At the ML-r²SCAN+rVV10 level, BaSnP₂ (I4/mcm) shows a Young's modulus of elasticity of 73 GPa. According to ML-r²SCAN, SrAu2Sn2 (Cmcm) has a highest lattice vibrational frequency of 161 1/cm. At the ML-r²SCAN level, Zr₂MnZn₃ (R3̄m) shows a density of states at the Fermi level of 0.67 per eV per atom. According to ML-r²SCAN+rVV10 shifted to the HSE06 gap, Pb6SmO7Cl (C2/m) has an Abbe value of 13.4. According to ML-r²SCAN, SrAu4Ga2Al (R-3m) has a r.m.s. Fermi speed of 9.7 ×10⁵ m/s. At the ML-r²SCAN level, the Vac(Y)⁰ defect in YPd₂In (P6₃/mmc) (yttrium-rich environment) shows a ΔM_tot of 0.00 Bohr magnetons. According to ML-r²SCAN, SrNi₃Ge₂ (P6₃/mmc) has a ρ_calc of 6.80 g/cm3. At the ML-r²SCAN+rVV10 level, the N-terminated Ta₂N (0001) (ε-Fe2N structure)–La (001) interface shows an interfacial spacing d of 1.66 Å.